Estimates, from a fitted model

Columns: ML-estimated mean atomic volume [Å^3]; ML-estimated Debye characteristic temperature [K]; ML-estimated bulk modulus [GPa]
In2ErPd5: 17.04, 252, 130
CsFeSO4F: 16.12, 297, 38
InSc5O8(OH)2: 11.13, 546, 140
Rb3NaNi2F8: 14.91, 360, 53
MgAuSCl: 21.5, 183, 45
Zn3Sn2H4S9: 20.2, 263, 29
SrAlPO5: 11.93, 551, 110
Ba3YbHf2O9: 15.01, 399, 140
RbCoAsO4: 16.11, 306, 46
Ag0.95K0.05ScS2O8: 13.11, 376, 53
Gd25.99Ga0.01Ru8In9: 26.3, 196, 63
La2MnN3: 14.99, 383, 140
H16C10W4Cr2O3: 10.13, 307, 31
PH5C2SeN3O3 [P21/c]: 11.33, 259, 14
CsMgH4NF4: 12.09, 311, 26
Sr3B1.2Ge4.8Rh8: 16.87, 354, 140
Ga8Ir2Se: 18.12, 267, 100
Rb7FeSb2As: 40.2, 129, 15
Zn0.22Hg0.78Te: 32.4, 149, 43
EuBiO3: 15.19, 302, 110
K5TlBr2O2: 28.3, 194, 21
Ga0.8Sc0.2CuCa0.03O2: 11.70, 453, 170
CrPSe4: 23.1, 210, 29
C4H2O2NSBr: 14.15, 212, 11